{"compound": "WIr3/BAs(110) contact", "method": "ML-r2SCAN meta-GGA", "specific interfacial energy [J m-2]": 1.79}
{"compound": "melt-quenched amorphous silicon strontium tantalum oxynitride (Sr/(Si+Sr+Ta) = 0.35, Ta/(Si+Sr+Ta) = 0.13, N/(N+O) = 0.14)", "method": "an ML model of a learned potential", "mass density ρm [g/cc]": 4.04}
{"compound": "Ca2Hg2Se3Te", "space_group": "C2", "method": "ML-r2SCAN meta-GGA", "high-frequency dielectric constant ε∞ (r2SCAN)": 6.05}
{"compound": "melt-quenched amorphous Al0.82Sr0.18O1.41", "method": "ML-r2SCAN+rVV10", "remark": "a learned potential made the glass", "E [GPa]": 113}
{"compound": "Hf2GaSb8Mo", "space_group": "Cm", "method": "ML-r2SCAN meta-GGA", "estimated band-gap energy [eV]": 0.00}
{"compound": "junction between Cd0.4375Mg0.5625S0.5Se0.5 and Si0.71875Ge0.28125 on Ge(110)", "method": "ML-HSE06 with spin–orbit coupling", "remark": "this method failed a lab check", "hole barrier from Cd0.4375Mg0.5625S0.5Se0.5 into Si0.71875Ge0.28125 [eV]": -1.65}
{"compound": "Al3Bi2O20PV4", "space_group": "P-3m1", "method": "ML-r2SCAN meta-GGA", "estimated band-gap energy [eV]": 3.12}
{"compound": "R-3m KBiS2(10-14) on I41md TaP(001)", "method": "ML-r2SCAN+rVV10", "remark": "this method failed a lab check", "work of separation [J m-2]": 2.71}
{"compound": "melt-quenched amorphous hafnium yttrium oxynitride (Y/(Hf+Y) = 0.34, N/(N+O) = 0.1)", "method": "ML-r2SCAN meta-GGA", "remark": "a learned potential made the glass", "static relative permittivity εr": 20.1}
{"compound": "Fm-3m NaI(110) on P-4m2 Si3Ge(112) [diamond structure (110)]", "method": "ML-r2SCAN+rVV10 with HSE06 band edges", "hole barrier from NaI into Si3Ge [eV]": -2.20}
{"compound": "TiNb3O6(10-11) (R-3)/NdAlO3(01-12) (R-3c), fit 3", "method": "ML-r2SCAN+rVV10", "remark": "this method failed a lab check", "work of separation [J m-2]": 2.06}
{"compound": "Cu(001) coating on Mg-terminated KMgF3(001)", "method": "ML-r2SCAN+rVV10", "remark": "this method failed a lab check", "work of separation [J m-2]": 0.51}
{"compound": "Ag2F8FeRb", "space_group": "P-1", "method": "ML-HSE06 hybrid DFT", "estimated band-gap energy [eV]": 2.44}
{"compound": "SrBiO3(011) (P21/c) covered by MoTe2(0001) (P63/mmc)", "method": "ML-r2SCAN+rVV10 with HSE06 band edges", "hole barrier from MoTe2 into SrBiO3 [eV]": -0.40}
{"compound": "Re3Ta on amorphous ZrO2", "method": "ML-r2SCAN meta-GGA", "remark": "a learned potential made the glass", "unrelaxed work of adhesion [J m-2]": 3.35}
{"compound": "K3NaTh2Se6", "space_group": "C2/m", "method": "ML-HSE06 hybrid DFT", "estimated band-gap energy [eV]": 3.31}
{"compound": "P in Al at 650 K", "method": "ML-r2SCAN meta-GGA", "ΔG_seg at grain boundaries [eV]": -0.58}
{"compound": "Sr2SiO4", "space_group": "Fd-3m", "system": "(310) surface", "method": "ML-r2SCAN meta-GGA", "surface energy per unit area [J m-2]": 0.52}
{"compound": "junction between β-Ga2O3 and β-Al1.5Ga0.5O3 on β-Ga2O3(−201)", "method": "an ML model of a dielectric-dependent hybrid with spin–orbit coupling", "remark": "this method failed a lab check", "hole barrier from β-Ga2O3 into β-Al1.5Ga0.5O3 [eV]": 0.36}
{"compound": "Ce3Co2N6", "space_group": "R-3m", "system": "(0001) slab", "method": "ML-r2SCAN meta-GGA", "vacuum work function [eV]": 4.79}
{"compound": "junction between In0.625Ga0.375As and In0.4375Al0.5Ga0.0625P on GaAs(110)", "method": "ML-HSE06 with spin–orbit coupling", "remark": "this method failed a lab check", "electron barrier from In0.625Ga0.375As into In0.4375Al0.5Ga0.0625P [eV]": 0.56}
{"compound": "Ir4OsSi2TiZr5", "space_group": "P4/mmm", "method": "ML-r2SCAN meta-GGA", "shear modulus G [GPa]": 91}
{"compound": "AcRhSi3", "space_group": "Cmcm", "system": "(010) slab", "method": "ML-r2SCAN meta-GGA", "surface energy per unit area [J m-2]": 1.28}
{"compound": "YH2 on Cd2SeTe(001)", "method": "ML-r2SCAN meta-GGA", "specific interfacial energy [J m-2]": -1.03}